Estimates only: a machine-learned model predicted what each named method would give, and no value below is a calculation or measurement. Some random noise has been added.

Modelling a defect pair in bulk 2H-MoS2 with substitutional P on the Mo site next to the Fe_Mo substitutional defect (remark: all defects neutral) with ML-HSE06, one finds that the defect-pair binding energy is about 0.7 eV.
For the interface segregation energy (referenced to the dopant inside the semiconductor, negative if the best interface site attracts it) for the Fe interstitial at the LaRh3/Si(111) interface (remark: an idealized interface), the ML-r2SCAN value is about -2.0 eV.
[ML-HSE06] The pair binding energy for the first-neighbour pair formed by substitutional O on the Si site and the Zn interstitial in SiGe (remark: all defects neutral) is 2.8 eV.
Within the ML-HSE06 approximation, the pair binding strength (energy by which the neutral pair lies below its separate neutral constituents) for Co occupying one Ge site and an extra Hf atom between lattice sites in adjacent positions in the germanium lattice takes the value 2.6 eV.
The ML-r2SCAN+rVV10 result for the relaxed work of separation (cost per unit area of detaching the film, with the impurity on the more favourable face) of an overlayer of Sb(0001) on V-ended SrVO3(001) (cubic perovskite structure) with P at an areal density of 11.8 nm^-2 at the buried interface (remark: this method has passed no lab check, and failed one on pairs that react) is about 0.5 J/m².
